Calculated results with some random noise added

At the approximate HSE06 level, a complex of Ti at a Mg site and the O vacancy in rock-salt MgO shows a binding energy (positive if they attract) (Ti_Mg(+2) + v_O(+1) → Ti_Mg–v_O(+3)) of -1.28 eV.
According to approximate HSE06, a V_N vacancy paired with interstitial H in wurtzite AlN has a fixed-charge binding energy (q = -1) of 0.83 eV.
At the approximate HSE06 level, phosphorus at a silicon site beside aluminum at a silicon site in orthorhombic Si2N2O shows a binding energy, neutral complex from neutral partners of 5.42 eV.
According to approximate HSE06, the 1NN complex of the F_i defect with Au occupying one Si site in diamond cubic Si (Fd-3m) has a binding energy (positive if they attract) (between neutral defects) of 1.51 eV.
According to approximate HSE06, the Ta_Zr-V_O pair in monoclinic ZrO2 has a binding energy when E_F lies at mid-gap of -0.38 eV.
At the approximate HSE06 level, Zr substituting for Hf with the V_Hf defect as its nearest neighbour in monoclinic HfO2 (remark: the host may rearrange around Zr_Hf–v_Hf(-1); the host may rearrange around v_Hf(-1)) shows a pair binding energy at total charge -1 of -0.17 eV.
According to approximate HSE06, a complex of a lanthanum atom occupying a hafnium site and a vacancy on the oxygen site in Hf0.5Zr0.5O2 in hafnia's polar orthorhombic form, with Hf and Zr in alternate (001) planes has a defect-pair binding energy for La_Hf(-1) + v_O(+2) → La_Hf–v_O(+1) of 1.41 eV.
At the approximate HSE06 level, a Ge atom occupying a Si site next to substitutional N on the O sublattice in alpha-quartz SiO2 (P3221) shows a binding energy with the Fermi level at mid-gap of 0.46 eV.